Values estimated by a neural network for real and hypothetical materials.

ML-r2SCAN meta-GGA run on cubic Sm3NiPd (Pm-3m) finished: dielectric loss factor ε″ at 633 nm wavelength = 18.7
ML-r2SCAN meta-GGA run on tetragonal CaCuSi3 (I4mm) finished: dielectric loss factor ε″ at 633 nm wavelength = 23.3
ML-r2SCAN meta-GGA run on monoclinic Sr3Zn2Ga8 (P2/m) finished: dielectric loss factor ε″ at 633 nm wavelength = 24.6
ML-r2SCAN meta-GGA run on orthorhombic Sc2RhRuAl4 (Amm2) finished: dielectric loss factor ε″ at 633 nm wavelength = 15.9
ML-r2SCAN meta-GGA run on hexagonal MgFeGa2 (P63/mmc) finished: dielectric loss factor ε″ at 633 nm wavelength = 23.8
ML-r2SCAN meta-GGA run on orthorhombic Ca5MgCu2 (Immm) finished: dielectric loss factor ε″ at 633 nm wavelength = 6.2
ML-r2SCAN meta-GGA run on monoclinic LaSi6Tc10Ag2Bi2 (C2/m) finished: dielectric loss factor ε″ at 633 nm wavelength = 20.2
ML-r2SCAN meta-GGA run on Ca5Mg3Ga5 (Pmc21) finished: dielectric loss factor ε″ at 633 nm wavelength = 20.3
ML-r²SCAN+rVV10 run on ZrBi (Fm-3m) finished: dielectric loss factor ε″ at 633 nm wavelength = 15.5
ML-r2SCAN meta-GGA run on tetragonal Ba2AlSn3PdPt3 (P4/nmm) finished: dielectric loss factor ε″ at 633 nm wavelength = 13.4
ML-r2SCAN meta-GGA run on Ru2MoAl (P4/mmm) finished: dielectric loss factor ε″ at 633 nm wavelength = 30.7
ML-r2SCAN meta-GGA run on Hf6PtSn2 (P-62m) finished: dielectric loss factor ε″ at 633 nm wavelength = 21.8
ML-r2SCAN meta-GGA run on hexagonal Ba3In2Ni6SbPt3 (P63/mmc) finished: dielectric loss factor ε″ at 633 nm wavelength = 15.3
ML-r2SCAN meta-GGA run on RhPd6Pt2 (R-3m) finished: dielectric loss factor ε″ at 633 nm wavelength = 21.0
ML-r2SCAN meta-GGA run on SrIr2Ga2 (Fddd) finished: dielectric loss factor ε″ at 633 nm wavelength = 16.1
ML-r2SCAN meta-GGA run on orthorhombic NbCr2C (Cmcm) finished: dielectric loss factor ε″ at 633 nm wavelength = 30.4